Estimates from a network trained on simulations for real and hypothetical materials:

| Crystal | Space group | Case | Method | Remark | Midgap formation energy [eV] |
|---|---|---|---|---|---|
| In3PO4 | P63 | nitrogen atom occupying an oxygen lattice site, at the chemical potential limit most favorable to the defect | ML-r2SCAN with HSE06 band edges | further charges may be stable | 0.62 |